Learned estimates of DFT results (not simulated directly):

Within ML-r2SCAN+rVV10, Br4 I8 K2 Sc3 in P$\bar{4}$, No. 81 is found to have an electron effective mass m* of 9.9 m_0.
Within ML-r2SCAN+rVV10, C$_{11}$H$_{24}$N$_2$O$_4$ in P1, No. 1 is found to have an electron effective mass m* of 5.3 m_0.
Within ML-r2SCAN+U, Mn3Sb(PO4)4 in Pm is found to have an electron effective mass m* of 1.75 m_0.
Within ML-r2SCAN+U, Ca3 Fe2 O9 Rh1 in P6$_3$mc, No. 186 is found to have an electron effective mass m* of 1.91 m_0.
CaCdPo2 in R3m was studied in ML-r2SCAN+rVV10, where its electron effective mass m* equals 0.091 m_0.
K2 Ni1 S4 V1 in Fddd, No. 70 was studied in ML-HSE06 with spin-orbit coupling where it matters, over all directions, where its electron effective mass m* equals 6.4 m_0.
Within ML-r2SCAN+rVV10, without spin-orbit coupling, over all directions, Sr2B2GeP2N8 in Pmn21 is found to have an electron effective mass m* of 0.77 m_0.
Within ML-r2SCAN meta-GGA, F6 Ir1 Sr1 in P$\bar{1}$, No. 2 is found to have an electron effective mass m* of 18.9 m_0.